Tl2CaCeBr8 (thallium calcium cerium bromide) (P2/m) was studied in ML-r2SCAN+rVV10, where its hole effective mass mh* equals 1.50 m₀.
a-Si22.1B7.5Sc6O64.4 was studied in ML-r2SCAN meta-GGA (remark: a learned potential made the glass), where its static dielectric constant equals 5.19.
Within ML-r2SCAN meta-GGA, Mg2ZnRuO6 (magnesium zinc ruthenium oxide) (R3) is found to have a predicted E_gap of 0.00 eV.
Within ML-r2SCAN meta-GGA, CaCd/Al2O3 (remark: a learned potential made the glass) is found to have a work of separation W_sep without relaxation of 2.33 J/m^2.
largely disordered TcZr/Al2O3, interfacial oxygen 7 nm⁻² was studied in ML-r2SCAN meta-GGA (remark: a learned potential made the glass; this method failed a lab check), where its effective metal work function equals 3.80 eV.
Cs3Sb (P63/mmc) was studied in ML-HSE06 hybrid DFT, where its predicted E_gap equals 0.61 eV.
amorphous Se33Ge31Te36 was studied in ML-r2SCAN+rVV10 (remark: a learned potential made the glass), where its Young's modulus equals 19.4 GPa.
Within ML-r2SCAN+rVV10, tetragonal CdGeAs2(100) covered by orthorhombic CaZrO3(010) (remark: this method failed a lab check) is found to have an interfacial work of separation of 0.91 J/m^2.
Hg2RuO4 (mercury ruthenium oxide) (Fddd) was studied in ML-r2SCAN meta-GGA, where its low-frequency dielectric constant equals 12.0.
Within ML-r2SCAN meta-GGA, Ru4O3F9 (P1) is found to have a conduction-band effective mass of 5.4 m₀.
Cs6Mn3Ag3Sb2Br6Cl18 (P-1) was studied in ML-HSE06 hybrid DFT, where its predicted E_gap equals 2.44 eV.
Within ML-r2SCAN meta-GGA, NiPd5Pt2 (I4/mmm) is found to have a plasma energy ħω_p of 5.64 eV.
RbAgThS3 (rubidium silver thorium sulfide) (Cmcm) was studied in ML-r2SCAN+rVV10, where its hole effective mass mh* equals 1.65 m₀.
Ge2Te10Mo3 (Imma) (temperature: 300) was studied in ML-r2SCAN+rVV10, where its direction-averaged phonon thermal conductivity of the isotopically pure crystal at 300 K from the Boltzmann transport equation with r2SCAN equals 4.0 W/(m K).
Zr2Mn6P4Au3S21 (P-1) (at 300 K) was studied in ML-r2SCAN+rVV10, where its isotopically pure lattice thermal conductivity equals 0.87 W/(m K).
The (0001) surface of Rh2WO6 (P-31m) (from the bulk band edges) was studied in ML-HSE06 hybrid DFT, where its ionization potential equals 7.04 eV.
Within ML-r2SCAN meta-GGA, MgScSe2 (magnesium scandium selenide) (P-3m1) is found to have a shear modulus G of 44.3 GPa.
Within ML-r2SCAN+U, InCr2VO6 (indium chromium vanadium oxide) (R3) (remark: without LO-TO splitting) is found to have a top zone-centre optical mode of 660 cm⁻¹.
SrSbS2I (P21/m) was studied in ML-r2SCAN+rVV10, where its hole effective mass mh* equals 0.98 m₀.
the ZnTe(001)–TaPt3 interface was studied in ML-r2SCAN meta-GGA, where its interfacial energy γ equals 1.22 J/m^2.
AuTi on amorphous Al2O3 was studied in ML-r2SCAN meta-GGA (remark: a learned potential made the glass; this method failed a lab check), where its effective metal work function equals 4.03 eV.
MgLuPt3Be13 (Cm) was studied in ML-HSE06 hybrid DFT, where its predicted E_gap equals 0.00 eV.
NbN on Si(001), with segregated Bi was studied in ML-r2SCAN meta-GGA, where its interfacial energy γ equals 0.78 J/m^2.
Within an ML model of a dielectric-dependent hybrid+SOC, the junction between PbSn0.75Zr0.25O3 and NaTaO3 on a (001) LSAT substrate (remark: this method failed a lab check) is found to have a conduction band offset of NaTaO3 with respect to PbZr0.25Sn0.75O3 of 0.11 eV.
Within ML-DD-RSH-CAM, the Cl_S defect in ordered ZnTe0.75S0.25 (Pmc21) (remark: further charges may be stable) is found to have an ε(+1/0) − Ev of 2.26 eV.
Within ML-r2SCAN meta-GGA, the (210) surface plane of AgHgVO4 (silver mercury vanadium oxide) (Pnma) is found to have a specific surface energy of 0.44 J/m^2.
Within ML-HSE06 hybrid DFT, Sc3Be2Rh3F22 (scandium beryllium rhodium fluoride) (Fm-3m) is found to have a predicted E_gap of 4.03 eV.
CaMg30NiO32 (calcium magnesium nickel oxide) (P4/mmm) was studied in ML-r2SCAN+U (remark: without LO-TO splitting), where its top zone-centre optical mode equals 642 cm⁻¹.
Within ML-r2SCAN meta-GGA, P in Ir at 600 K is found to have a free energy of grain boundary segregation of -1.78 eV.
Within ML-r2SCAN meta-GGA, amorphous indium-zirconium-arsenic-antimony (36 at.% In, 20 at.% Zr, 23 at.% As and 21 at.% Sb) (remark: a learned potential made the glass) is found to have a static dielectric constant of 27.4.
amorphous Ge36Te40S24 was studied in ML-r2SCAN+rVV10 (remark: a learned potential made the glass), where its Young's modulus equals 22.5 GPa.
the junction between β-Al1.5In0.25Ga0.25O3 and β-AlGaO3 on a (−201) β-Ga2O3 substrate was studied in an ML model of a dielectric-dependent hybrid+SOC (remark: this method failed a lab check), where its conduction band offset of β-AlGaO3 with respect to β-Al1.5In0.25Ga0.25O3 equals -0.20 eV.